Estimates for ideal, clean interfaces

With ML-r²SCAN+rVV10, we obtain for Pa (101)/NbAs (001) a work of separation W<sub>sep</sub> of 4.63 J/m².

With ML-r²SCAN+rVV10, we obtain for Sr<sub>2</sub>Nb<sub>5</sub>O<sub>9</sub> (001)/CaSe (100) (remark: this method failed a lab check: work of separation) a work of separation W<sub>sep</sub> of 1.5 J/m².

With ML-r²SCAN+rVV10, we obtain for TiC (100)/NdTe (100) a work of separation W<sub>sep</sub> of 1.4 J/m².

Calculations on Pd (110)/InP (111)A with ML-r²SCAN+rVV10 (remark: this method failed a lab check: work of separation) yield a work of separation W<sub>sep</sub> of 3 J/m².

Calculations on PdCu<sub>3</sub> (111)/cubic La (100) with ML-r²SCAN+rVV10 yield a work of separation W<sub>sep</sub> of 2.83 J/m².

With ML-r²SCAN+rVV10, we obtain for Fm-3m ScAs(100) on I4/mmm K2MgH4(001) (remark: this method failed a lab check: work of separation) a work of separation W<sub>sep</sub> of 0.61 J/m².

With ML-r²SCAN+rVV10, we obtain for Pm-3m TbHg(110) on F-43m ZnTe(110) (remark: this method failed a lab check: work of separation) a work of separation W<sub>sep</sub> of 1.29 J/m².

Calculations on ScS (100)/SrZnF<sub>4</sub> (001) with ML-r²SCAN+rVV10 (remark: this method failed a lab check: work of separation) yield a work of separation W<sub>sep</sub> of 1.22 J/m².